A fitted model's guesses for real and hypothetical materials (not first-principles results)

[ML-r2SCAN meta-GGA] Si32.4Al3.6O51.9N12.2 glass (remark: a learned potential made the glass): dielectric constant κ (static) = 4.86
[ML-r2SCAN meta-GGA] In-W-Mg-O glass (cation ratio In:W:Mg = 70:21:9) (remark: a learned potential made the glass): dielectric constant κ (static) = 16.4
[ML-r2SCAN meta-GGA] Se-Te-B glass (6 at.% Te and 4 at.% B, balance Se) (remark: a learned potential made the glass): dielectric constant κ (static) = 9.4
[ML-r2SCAN meta-GGA] amorphous P47K32Si16Sr5 oxide (remark: a learned potential made the glass): dielectric constant κ (static) = 6.06